# Properties predicted by machine learning (not simulated directly)

We ran ML-r2SCAN meta-GGA on Sr7Cu2Au2 in Imm2 and found that its Fermi-level DOS including spin-orbit effects is 0.66 per eV per atom.